Surrogate-model predictions

ML-r2SCAN+rVV10 gives BaCu2Se2(001) on SrCaGe(101) a work of separation of 1.83 J/m². ML-r2SCAN+rVV10 predicts that Pd(111) on SrMg2N2(10-11) (remark: this method failed a lab check: work of separation) has a work of separation of 1.75 J/m². ML-r2SCAN+rVV10 gives P63/mmc Cr2AlC(0001) on R-3m NaInSe2(10-11) (remark: this method failed a lab check: work of separation) a work of separation of 2.28 J/m². ML-r2SCAN+rVV10 predicts that WP2(010) on TiNb3O6(10-11) (remark: this method failed a lab check: work of separation) has a work of separation of 0.85 J/m². ML-r2SCAN+rVV10 predicts that I41md NbP(103) on Fm-3m SnTe(100) (remark: this method failed a lab check: work of separation) has a work of separation of 0.88 J/m². ML-r2SCAN+rVV10 predicts that MnPt(110) on hexagonal Si3N4(10-10) (remark: this method failed a lab check: work of separation) has a work of separation of 2.6 J/m². ML-r2SCAN+rVV10 predicts that R-3m KNdS2(0001) on Fm-3m Rb2TeCl6(100) has a work of separation of 0.51 J/m². ML-r2SCAN+rVV10 predicts that Ge(100) on AgLaOS(001) has a work of separation of 2 J/m². ML-r2SCAN+rVV10 predicts that SrAg5(11-21) on BeSe(100) (remark: this method failed a lab check: work of separation) has a work of separation of 1.18 J/m². ML-r2SCAN+rVV10 predicts that LaSF(001) on AlInP2(001) [zincblende (100)] has a work of separation of 0.93 J/m². ML-r2SCAN+rVV10 predicts that Cs2SnCl6(111) on KNdS2(0001) has a work of separation of 0.31 J/m². ML-r2SCAN+rVV10 predicts that I4/mmm HfH2(112) on Pm-3m ZrIr3(110) has a work of separation of 4.16 J/m². ML-r2SCAN+rVV10 predicts that Pm-3n V3Sn(100) on Fm-3m Pd(110) has a work of separation of 4.5 J/m². ML-r2SCAN+rVV10 gives the Sc(0001)/zinc blende-structured BN(110) interface (remark: this method failed its lab check) a work of separation of 2.6 J/m². ML-r2SCAN+rVV10 gives TaTe4(100) on GdVO4(100) (remark: this method failed a lab check: work of separation) a work of separation of 0.41 J/m². ML-r2SCAN+rVV10 predicts that P63/mmc Hf(10-10) on Pm-3m MgAg(100) has a work of separation of 2.78 J/m². ML-r2SCAN+rVV10 predicts that Ti2O(10-10) on CuAl2(101) has a work of separation of 3.52 J/m². ML-r2SCAN+rVV10 gives R-3m Bi2Te3(0001) on P-3c1 Mg4Nb2O9(0001) a work of separation of 0.38 J/m². ML-r2SCAN+rVV10 gives P63/mmc Zr(10-10) on R-3c GaF3(01-12) (remark: this method failed a lab check: work of separation) a work of separation of 2.66 J/m². ML-r2SCAN+rVV10 gives Pbcn Mo2C(101) on P63/mmc Zr2N2S(0001) (remark: this method failed a lab check: work of separation) a work of separation of 2.74 J/m². ML-r2SCAN+rVV10 gives VN(100) on MgAl2C2(0001) (remark: this method failed a lab check: work of separation) a work of separation of 1.54 J/m². ML-r2SCAN+rVV10 gives NiS(11-20) on ScGe(001) a work of separation of 2.06 J/m². ML-r2SCAN+rVV10 predicts that P42/mnm MoO2(100) on P-3m1 BaMg2Bi2(10-11) (remark: this method failed a lab check: work of separation) has a work of separation of 1.1 J/m². ML-r2SCAN+rVV10 predicts that CuMnAs(001) on Pb2ZrTiO6(110) [perovskite (100)] (remark: this method failed a lab check: work of separation) has a work of separation of 1.46 J/m².